formula  symmetry  case  method  Em [eV]
rhombohedral TbAsSe  R3m  migration of the Se vacancy, path: the easiest  ML-r2SCAN on a learned potential's paths  1.9
tetragonal MoW2Ge  P4/nmm  migration of the W vacancy, path: the easiest  ML-r2SCAN on a learned potential's paths  2.5
monoclinic GdRbTe2O8  C2/c  migration of the O vacancy, ion charge: -2, path: the easiest  ML-HSE06 on a learned potential's paths  0.8
triclinic InZnAsSe  P-1  migration of the Se interstitial, path: the easiest  ML-r2SCAN+rVV10 on a learned potential's paths  0.6
orthorhombic InGeO3  Pnma  migration of the O interstitial, ion charge: -2, path: the easiest  ML-HSE06 on a learned potential's paths  0.9
hexagonal Ru6Sn7B8  P6/m  migration of the B interstitial, path: the easiest  ML-r2SCAN on a learned potential's paths  1.1
monoclinic CoMg4LiF12  P21/m  migration of the F vacancy, ion charge: 1, path: the easiest  ML-HSE06 on a learned potential's paths  0.5
cubic magnesium sulfide  Fm-3m  migration of the S interstitial, path: the easiest  ML-HSE06 on a learned potential's paths  0.3
monoclinic MnCeK2O4  P2/m  migration of the Mn vacancy, ion charge: 3, path: the easiest  ML-r2SCAN on a learned potential's paths  1.2
cubic BiCa3N  Pm-3m  migration of the Ca interstitial, ion charge: 2, path: the easiest  ML-r2SCAN on a learned potential's paths  0.4
Ni3BN3  P63/mmc  Ni migration by the vacancy mechanism, charge: 2, path: the easiest  ML-HSE06 on a learned potential's paths  1.1
monoclinic Ti3Te4  C2/m  migration of the Te vacancy, path: the easiest  ML-r2SCAN on a learned potential's paths  1.2
orthorhombic ReCaB4  Cmmm  migration of the Re vacancy, path: the easiest  ML-r2SCAN on a learned potential's paths  3.9
orthorhombic CuC8  Pmmm  migration of the C vacancy, path: the easiest  ML-r2SCAN on a learned potential's paths  1.2
orthorhombic CdAgTeI  Pmma  migration of the Ag interstitial, ion charge: 1, path: the easiest  ML-r2SCAN+rVV10 on a learned potential's paths  0.1
rhombohedral Bi2Se2S  R-3m  migration of the S vacancy, ion charge: -2, path: the easiest  ML-HSE06 on a learned potential's paths  1.3
zincblende mercury(II) oxide  -  migration of the O vacancy, path: the easiest  ML-r2SCAN+rVV10 on a learned potential's paths  0.8
rhombohedral Ga4HgP4Te  R3m  migration of the Hg interstitial, ion charge: 2, path: the easiest  ML-r2SCAN on a learned potential's paths  0.3
tetragonal Pt3Y3Eu2Ra4O18  I-4m2  migration of the O interstitial, path: the easiest  ML-r2SCAN on a learned potential's paths  0.9
Sr3La(CN2)2F5  Cm  F migration by the vacancy mechanism, charge: -1, path: the easiest  ML-HSE06 on a learned potential's paths  0.6
triclinic InPO4·H2O  P-1  migration of the H vacancy, ion charge: 2, path: the easiest  ML-r2SCAN on a learned potential's paths  1.1
orthorhombic MgCa2O3  Immm  migration of the Ca vacancy, ion charge: 2, path: the easiest  ML-r2SCAN on a learned potential's paths  1.4
cubic Al3InP4  P-43m  migration of the Al vacancy, ion charge: 3, path: the easiest  ML-HSE06 on a learned potential's paths  1.9
hexagonal Pd2Y  P6/mmm  migration of the Pd vacancy, path: the easiest  ML-r2SCAN on a learned potential's paths  0.6